Neural-network predictions for possibly hypothetical materials (not calculations):

We ran ML-HSE06+SOC on the junction between In$_{0.6875}$Ga$_{0.3125}$As and GaAs$_{0.6875}$Sb$_{0.3125}$ on Ge(110) (remark: this method failed a lab check) and found that its band offset CBM(GaAs$_{0.6875}$Sb$_{0.3125}$) − CBM(In$_{0.6875}$Ga$_{0.3125}$As) is 0.50 eV.
When the junction between Al$_{0.375}$Ga$_{0.625}$As$_{0.875}$Sb$_{0.125}$ and silicon on GaAs(110) is calculated with ML-HSE06+SOC (remark: this method failed a lab check), the band offset CBM(Si) − CBM(Al$_{0.375}$Ga$_{0.625}$As$_{0.875}$Sb$_{0.125}$) is -0.63 eV.
We ran ML-HSE06+SOC on the junction between gallium arsenide and Al$_{0.125}$Ga$_{0.875}$As$_{0.1875}$Sb$_{0.8125}$ on GaAs(001) (remark: this method failed a lab check) and found that its band offset CBM(Al$_{0.125}$Ga$_{0.875}$As$_{0.1875}$Sb$_{0.8125}$) − CBM(GaAs) is 0.21 eV.
We ran ML-HSE06+SOC on the junction between In$_{0.5625}$Al$_{0.4375}$As and In$_{0.4375}$Al$_{0.5}$Ga$_{0.0625}$As$_{0.375}$P$_{0.625}$ on GaAs$_{0.1875}$Sb$_{0.8125}$(001) (remark: this method failed a lab check) and found that its band offset CBM(In$_{0.4375}$Al$_{0.5}$Ga$_{0.0625}$As$_{0.375}$P$_{0.625}$) − CBM(In$_{0.5625}$Al$_{0.4375}$As) is 0.28 eV.
We ran ML-HSE06+SOC on the junction between In$_{0.5625}$Al$_{0.125}$Ga$_{0.3125}$As and GaP$_{0.4375}$Sb$_{0.5625}$ on ZnTe(001) (remark: this method failed a lab check) and found that its band offset CBM(GaP$_{0.4375}$Sb$_{0.5625}$) − CBM(In$_{0.5625}$Al$_{0.125}$Ga$_{0.3125}$As) is 0.54 eV.
When the junction between gallium antimonide and In$_{0.1875}$Al$_{0.3125}$Ga$_{0.5}$As on GaAs(001) is calculated with ML-HSE06+SOC (remark: this method failed a lab check), the band offset CBM(In$_{0.1875}$Al$_{0.3125}$Ga$_{0.5}$As) − CBM(GaSb) is -0.05 eV.
We ran ML-HSE06+SOC on the junction between In$_{0.1875}$Ga$_{0.8125}$As and gallium arsenide on InAs(001) (remark: this method failed a lab check) and found that its band offset CBM(GaAs) − CBM(In$_{0.1875}$Ga$_{0.8125}$As) is 0.11 eV.
When the junction between Al$_{0.375}$Ga$_{0.625}$As$_{0.9375}$P$_{0.0625}$ and In$_{0.25}$Al$_{0.75}$As$_{0.5625}$Sb$_{0.4375}$ on GaAs$_{0.6875}$P$_{0.3125}$(001) is calculated with ML-HSE06+SOC (remark: this method failed a lab check), the band offset CBM(In$_{0.25}$Al$_{0.75}$As$_{0.5625}$Sb$_{0.4375}$) − CBM(Al$_{0.375}$Ga$_{0.625}$As$_{0.9375}$P$_{0.0625}$) is -0.42 eV.
When the junction between germanium and AlP$_{0.6875}$Sb$_{0.3125}$ on AlP$_{0.6875}$Sb$_{0.3125}$(110) is calculated with ML-HSE06+SOC (remark: this method failed a lab check), the band offset CBM(AlP$_{0.6875}$Sb$_{0.3125}$) − CBM(Ge) is -0.10 eV.
When the junction between In$_{0.125}$Al$_{0.4375}$Ga$_{0.4375}$N and In$_{0.25}$Al$_{0.75}$N on In$_{0.1875}$Ga$_{0.8125}$N(0001) is calculated with ML-HSE06+SOC (remark: this method failed a lab check), the band offset CBM(In$_{0.25}$Al$_{0.75}$N) − CBM(In$_{0.125}$Al$_{0.4375}$Ga$_{0.4375}$N) is 0.02 eV.
We ran ML-HSE06+SOC on the junction between Zn$_{0.3125}$Mg$_{0.6875}$S$_{0.0625}$Te$_{0.9375}$ and Hg$_{0.375}$Cd$_{0.625}$Te on CdTe(001) (remark: this method failed a lab check) and found that its band offset CBM(Hg$_{0.375}$Cd$_{0.625}$Te) − CBM(Zn$_{0.3125}$Mg$_{0.6875}$S$_{0.0625}$Te$_{0.9375}$) is -1.14 eV.
We ran ML-HSE06+SOC on the junction between In$_{0.5625}$Al$_{0.1875}$Ga$_{0.25}$As and In$_{0.3125}$Al$_{0.6875}$As$_{0.875}$P$_{0.125}$ on InP(001) (remark: this method failed a lab check) and found that its band offset CBM(In$_{0.3125}$Al$_{0.6875}$As$_{0.875}$P$_{0.125}$) − CBM(In$_{0.5625}$Al$_{0.1875}$Ga$_{0.25}$As) is 0.65 eV.
When the junction between GaAs$_{0.4375}$P$_{0.5625}$ and GaAs$_{0.9375}$P$_{0.0625}$ on Al$_{0.4375}$Ga$_{0.5625}$As(001) is calculated with ML-HSE06+SOC (remark: this method failed a lab check), the band offset CBM(GaAs$_{0.9375}$P$_{0.0625}$) − CBM(GaAs$_{0.4375}$P$_{0.5625}$) is -0.22 eV.
We ran ML-HSE06+SOC on the junction between Al$_{0.25}$Ga$_{0.75}$As$_{0.3125}$P$_{0.6875}$ and aluminum phosphide on In$_{0.25}$Ga$_{0.75}$P(001) (remark: this method failed a lab check) and found that its band offset CBM(AlP) − CBM(Al$_{0.25}$Ga$_{0.75}$As$_{0.3125}$P$_{0.6875}$) is -0.52 eV.
When the junction between InAs$_{0.5625}$P$_{0.4375}$ and Zn$_{0.25}$Cd$_{0.1875}$Mg$_{0.5625}$S on In$_{0.5625}$Al$_{0.4375}$As$_{0.3125}$P$_{0.6875}$(001) is calculated with ML-HSE06+SOC (remark: this method failed a lab check), the band offset CBM(Zn$_{0.25}$Cd$_{0.1875}$Mg$_{0.5625}$S) − CBM(InAs$_{0.5625}$P$_{0.4375}$) is 0.77 eV.
We ran ML-HSE06+SOC on Hg0.625Cd0.375Te/CdSe0.375Te0.625 on CdTe(001) (remark: this method failed a lab check) and found that its band offset CBM(CdSe$_{0.375}$Te$_{0.625}$) − CBM(Hg$_{0.625}$Cd$_{0.375}$Te) is 0.47 eV.
We ran ML-HSE06+SOC on InAs0.5P0.5/In0.3125Ga0.6875P on GaAs0.875P0.125(001) (remark: this method failed a lab check) and found that its band offset CBM(In$_{0.3125}$Ga$_{0.6875}$P) − CBM(InAs$_{0.5}$P$_{0.5}$) is 0.64 eV.
When GaP0.375As0.625/In0.125Al0.875As0.8125Sb0.1875 on InP(001) is calculated with ML-HSE06+SOC (remark: this method failed a lab check), the band offset CBM(In$_{0.125}$Al$_{0.875}$As$_{0.8125}$Sb$_{0.1875}$) − CBM(GaP$_{0.375}$As$_{0.625}$) is 0.41 eV.
When the junction between ZnSe$_{0.5625}$Te$_{0.4375}$ and Ge$_{0.96875}$Sn$_{0.03125}$ on Si$_{0.9375}$Ge$_{0.0625}$(001) is calculated with ML-HSE06+SOC (remark: this method failed a lab check), the band offset CBM(Ge$_{0.96875}$Sn$_{0.03125}$) − CBM(ZnSe$_{0.5625}$Te$_{0.4375}$) is -0.19 eV.
When the junction between germanium and indium phosphide on GaAs(001) is calculated with ML-HSE06+SOC (remark: this method failed a lab check), the band offset CBM(InP) − CBM(Ge) is -0.08 eV.
We ran ML-HSE06+SOC on the junction between In$_{0.1875}$Al$_{0.8125}$As and Al$_{0.75}$Ga$_{0.25}$As$_{0.875}$P$_{0.125}$ on GaAs$_{0.875}$Sb$_{0.125}$(001) (remark: this method failed a lab check) and found that its band offset CBM(Al$_{0.75}$Ga$_{0.25}$As$_{0.875}$P$_{0.125}$) − CBM(In$_{0.1875}$Al$_{0.8125}$As) is -0.07 eV.
When the junction between aluminum arsenide and Al$_{0.625}$In$_{0.375}$Sb on Al$_{0.125}$Ga$_{0.875}$P(001) is calculated with ML-HSE06+SOC (remark: this method failed a lab check), the band offset CBM(Al$_{0.625}$In$_{0.375}$Sb) − CBM(AlAs) is -0.23 eV.
We ran ML-HSE06+SOC on the junction between In$_{0.9375}$Ga$_{0.0625}$P and In$_{0.125}$Ga$_{0.875}$As on Ge(110) (remark: this method failed a lab check) and found that its band offset CBM(In$_{0.125}$Ga$_{0.875}$As) − CBM(In$_{0.9375}$Ga$_{0.0625}$P) is -0.02 eV.
When In0.125Ga0.875As/Al0.875Ga0.125As on GaP(001) is calculated with ML-HSE06+SOC (remark: this method failed a lab check), the band offset CBM(Al$_{0.875}$Ga$_{0.125}$As) − CBM(In$_{0.125}$Ga$_{0.875}$As) is -0.20 eV.
We ran ML-HSE06+SOC on the junction between In$_{0.375}$Ga$_{0.625}$As$_{0.8125}$Sb$_{0.1875}$ and zinc sulfide on ZnSe(110) (remark: this method failed a lab check) and found that its band offset CBM(ZnS) − CBM(In$_{0.375}$Ga$_{0.625}$As$_{0.8125}$Sb$_{0.1875}$) is 0.29 eV.
When Al0.375Ga0.625As/Al0.75Ga0.25As on In0.5Al0.5P(001) is calculated with ML-HSE06+SOC (remark: this method failed a lab check), the band offset CBM(Al$_{0.75}$Ga$_{0.25}$As) − CBM(Al$_{0.375}$Ga$_{0.625}$As) is -0.05 eV.
When the junction between GaAs$_{0.625}$Sb$_{0.375}$ and indium arsenide on InAs$_{0.1875}$P$_{0.5}$Sb$_{0.3125}$(001) is calculated with ML-HSE06+SOC (remark: this method failed a lab check), the band offset CBM(InAs) − CBM(GaAs$_{0.625}$Sb$_{0.375}$) is -0.33 eV.
We ran ML-HSE06+SOC on In0.75Ga0.25P/In0.1875Ga0.8125Sb on InP(001) (remark: this method failed a lab check) and found that its band offset CBM(In$_{0.1875}$Ga$_{0.8125}$Sb) − CBM(In$_{0.75}$Ga$_{0.25}$P) is 0.36 eV.
When the junction between aluminum arsenide and ZnSe$_{0.75}$Te$_{0.25}$ on In$_{0.375}$Al$_{0.625}$As(001) is calculated with ML-HSE06+SOC (remark: this method failed a lab check), the band offset CBM(ZnSe$_{0.75}$Te$_{0.25}$) − CBM(AlAs) is -0.07 eV.
We ran ML-HSE06+SOC on the junction between Al$_{0.125}$Ga$_{0.875}$Sb and Al$_{0.75}$Ga$_{0.25}$Sb on InP(001) (remark: this method failed a lab check) and found that its band offset CBM(Al$_{0.75}$Ga$_{0.25}$Sb) − CBM(Al$_{0.125}$Ga$_{0.875}$Sb) is -0.06 eV.
We ran ML-HSE06+SOC on the junction between In$_{0.125}$Al$_{0.0625}$Ga$_{0.8125}$As and gallium phosphide on GaAs(001) (remark: this method failed a lab check) and found that its band offset CBM(GaP) − CBM(In$_{0.125}$Al$_{0.0625}$Ga$_{0.8125}$As) is 0.11 eV.
We ran ML-HSE06+SOC on the junction between In$_{0.1875}$Al$_{0.125}$Ga$_{0.6875}$As and GaP$_{0.6875}$Sb$_{0.3125}$ on InP(001) (remark: this method failed a lab check) and found that its band offset CBM(GaP$_{0.6875}$Sb$_{0.3125}$) − CBM(In$_{0.1875}$Al$_{0.125}$Ga$_{0.6875}$As) is 0.34 eV.